Crystal & Space group & Method & Young's modulus [GPa] \\
\hline
K$_{3}$BiHg$_{2}$O$_{6}$ & C2/m & ML-r²SCAN & 72 \\